Machine-learning estimates, not calculations

surrogate r²SCAN+rVV10 gives tetragonal TiAl(110) deposited on orthorhombic K<sub>2</sub>PtS<sub>2</sub>(011) (remark: this method failed a lab check: work of separation) an interfacial work of separation of 0.7 J m⁻².

surrogate r²SCAN+rVV10 predicts that a TaAs(103)/RbLaS2(0001) junction (remark: this method failed a lab check: work of separation) has an interfacial work of separation of 0.37 J m⁻².

surrogate r²SCAN+rVV10 gives C40 NbGe<sub>2</sub>(10-10) deposited on orthorhombic NiSi(001) an interfacial work of separation of 3.27 J m⁻².

surrogate r²SCAN+rVV10 predicts that trigonal ZrTe<sub>2</sub>(0001) deposited on cubic SrMg(111) has an interfacial work of separation of 1.23 J m⁻².

surrogate r²SCAN+rVV10 predicts that TiSi<sub>2</sub>(111) [Fddd] deposited on hexagonal AlB<sub>2</sub>(0001) has an interfacial work of separation of 2.09 J m⁻².

surrogate r²SCAN+rVV10 gives the interface between Al(111) and TaN-terminated tungsten carbide-structured TaN(10−11) (remark: this method has passed no lab check, and failed one on pairs that react) an interfacial work of separation of 2.92 J m⁻².

surrogate r²SCAN+rVV10 predicts that tetragonal Zr<sub>3</sub>Te(101) deposited on orthorhombic RuSb<sub>2</sub>(010) (remark: this method failed a lab check: work of separation) has an interfacial work of separation of 2.48 J m⁻².

surrogate r²SCAN+rVV10 gives bcc Mo(110) deposited on cubic CoSi(100) an interfacial work of separation of 4.39 J m⁻².

surrogate r²SCAN+rVV10 predicts that Pm-3m NdZn(110) on P42/mnm IrO2(100) has an interfacial work of separation of 4.41 J m⁻².

surrogate r²SCAN+rVV10 gives hexagonal GaS(0001) deposited on hexagonal Ba<sub>4</sub>Ta<sub>2</sub>O<sub>9</sub>(0001) an interfacial work of separation of 0.24 J m⁻².

surrogate r²SCAN+rVV10 gives CuAu(101) on MgO(110) (rock salt structure) (remark: this method failed a lab check: a work of adhesion's change between two substrates) an interfacial work of separation of 1.54 J m⁻².

surrogate r²SCAN+rVV10 predicts that P4/nmm LaOBr(001) on Fddd InOF(101) has an interfacial work of separation of 0.47 J m⁻².

surrogate r²SCAN+rVV10 gives pyrochlore Bi<sub>2</sub>Ir<sub>2</sub>O<sub>7</sub>(100) deposited on monoclinic TaSb<sub>2</sub>(20-1) an interfacial work of separation of 1.39 J m⁻².

surrogate r²SCAN+rVV10 gives CrB-type TaB(010) deposited on rhombohedral MoS<sub>2</sub>(0001) (remark: this method failed a lab check: work of separation) an interfacial work of separation of 1.95 J m⁻².

surrogate r²SCAN+rVV10 gives cubic ScAl<sub>3</sub>(111) deposited on hexagonal YCu<sub>5</sub>(10-10) an interfacial work of separation of 2.7 J m⁻².

surrogate r²SCAN+rVV10 gives Pm-3m PrB6(111) on I41/amd Mo2N(001) an interfacial work of separation of 2.38 J m⁻².